Surrogate-model predictions

{"formula": "YPO₄(100)/Al₅C₃N(0001)", "xc": "surrogate r²SCAN+rVV10", "work of interfacial separation [J/m^2]": 0.98}
{"formula": "Ti(0001) on NiSi2(110) (fluorite structure)", "xc": "surrogate r²SCAN+rVV10", "remark": "this method has passed no lab check, and failed one on pairs that react", "work of separation (WoS) [J/m^2]": 4.28}
{"formula": "TaSi₂(0001)/RbTbSe₂(101̄4)", "xc": "surrogate r²SCAN+rVV10", "remark": "this method failed a lab check: work of separation", "work of interfacial separation [J/m^2]": 0.98}
{"formula": "Hf₂S(0001)/PdSe₂(001)", "xc": "surrogate r²SCAN+rVV10", "remark": "this method failed a lab check: work of separation", "work of interfacial separation [J/m^2]": 3.37}